Estimates, from a fitted model

Columns: ML-estimated dielectric constant; ML-estimated elastic modulus [GPa]; ML-estimated band gap energy [eV]; ML-estimated fusion temperature [kelvin]; ML-estimated Debye temperature θ_D [K]
Ba2TbCe0.018NbS0.3018O5.7342 is 42, 180, 3.1, 2349, 408
Ba0.2Be0.8I2 is 5.7, 18.4, 4.8, 768, 127
VTiCeO6 (Pnma, orthorhombic) is 23, 126, 2.0, 1756, 432
Al0.21Ga0.79PO4 (C222_1, orthorhombic) is 5.3, 55, 6.9, 1130, 398
NbYbSeO6 is 17, 109, 3.5, 1548, 351
AlLiC is 14, 270, 2.1, 1821, 960
LaCa2SbO6 (R-3, rhombohedral) is 18, 167, 4.2, 2255, 467
Ba4SmB3O10 is 12, 83, 5.3, 1770, 330
Sb2I2SeO11 is 11, 61, 3.6, 892, 260
FeCaBrS2 is 11, 46.2, 1.4, 1172, 241
Si4PbO9 is 11, 109, 5.1, 1432, 450
ZnAs3O8 is 9, 122, 4.2, 1108, 435
NbZrEuO6 is 28, 191, 3.7, 2126, 455
Bi0.22Al0.78VO4 is 15, 119, 2.7, 1346, 481
BaSnHf3S9 is 19, 61, 1.8, 1596, 233
SrH2S2O6 is 6.4, 39.0, 6.4, 712, 314
InHoTe3 is 15, 36.6, 1.0, 1192, 156
Sr5Sb2As2O15 is 13, 136, 4.4, 1785, 421
Ba5V2Sb2O15 is 13, 90, 3.3, 1684, 325
TaHoPr6Sr2O15 is 25, 154, 4.5, 2340, 377
NF3 is 2.9, 7.2, 9.7, 76.7, 139
Sb4Ge3O12 is 10, 77, 4.1, 1147, 336
CaPdI4O12 is 9, 46.7, 1.9, 766, 239
Zr3La2O9 (P6_3/m, hexagonal) is 24, 200, 5.0, 2446, 492